Compound & Symmetry & Functional & Surface energy per unit area [J/m^2] \\
\hline
(11-20)-oriented WMgSr$_{2}$O$_{6}$ surface & R3, No. 146 & ML-DFT (r2SCAN) & 1.17 \\